| Crystal | Symmetry | Method | Formation energy [eV/atom] |
|---|---|---|---|
| orthorhombic CdGe11Te12 | Pmc2_1, #26 | ML-r²SCAN+rVV10 | -0.03 |
| monoclinic Y2Er3ScGe3Ru3 | P2_1/m, #11 | ML-r2SCAN | -0.75 |
| Mg2Zn2Ag3Pt | P4/nmm | ML-r2SCAN | -0.29 |
| monoclinic NH4AsO2N2H4 | P2_1/c, #14 | ML-r²SCAN+rVV10 | -0.64 |
| monoclinic ZrCu2K2S4 | Cm, #8 | ML-r2SCAN | -1.26 |
| triclinic La9SbTe14 | P1, #1 | ML-r²SCAN+rVV10 | -1.74 |
| V6Cr | R-3 | ML-r2SCAN | 0.03 |
| YRhCuAs2 | I-4m2 | ML-r2SCAN | -0.76 |
| Mn7CoCu7SnO16 | P-1 | ML-r²SCANh | -1.52 |
| orthorhombic K4Rb2Si9Sn3Sb18 | Cmm2, #35 | ML-r2SCAN | -0.15 |
| La3Ni2Mg2Si4 | Immm | ML-r2SCAN | -0.68 |
| orthorhombic Ti2CaI6O3 | Immm, #71 | ML-r²SCAN+U+rVV10 | -1.70 |